Estimates for ideal, clean interfaces

| Formula | Functional | Remark | Result |
|---|---|---|---|
| Im-3m Na(110) with a P63/mmc Nb4AlC3(0001) overlayer | ML-predicted r2SCAN+rVV10 | - | work per unit area to separate the interface into two free surfaces 1.36 J m-2 |
| Rh(111) coating on W2C(111) (ζ-Fe2N type) | ML-predicted r2SCAN+rVV10 | this method has passed no lab check, and failed one on pairs that react | reversible work per unit area to separate the interface into two free surfaces 4.45 J m-2 |
| Al(001) coating on MgO(110) (rock salt type) | ML-predicted r2SCAN+rVV10 | this method failed a lab check: a work of adhesion's change between two substrates | reversible work per unit area to separate the interface into two free surfaces 1.68 J m-2 |
| Cmcm ScSi(010) with a Fm-3m DyH2(111) overlayer | ML-predicted r2SCAN+rVV10 | - | work per unit area to separate the interface into two free surfaces 1.49 J m-2 |
| P63/mcm Sc5Ge3(0001) on I4/mmm Bi2O2Te(101) | ML-predicted r2SCAN+rVV10 | this method failed a lab check: work of separation | work per unit area to separate the interface into two free surfaces 2.75 J m-2 |
| Fm-3m YB12(100) on Pm-3m HoHg(110) | ML-predicted r2SCAN+rVV10 | - | work per unit area to separate the interface into two free surfaces 2.88 J m-2 |
| Rh(001) coating on Ca-ended CaSnO3(010) (orthorhombic perovskite type) | ML-predicted r2SCAN+rVV10 | this method failed a lab check: a work of adhesion's change between two substrates | reversible work per unit area to separate the interface into two free surfaces 1.39 J m-2 |
| Pnma SrIn2O4(100) with a Pca21 HfO2(210) overlayer | ML-predicted r2SCAN+rVV10 | - | work per unit area to separate the interface into two free surfaces 1.96 J m-2 |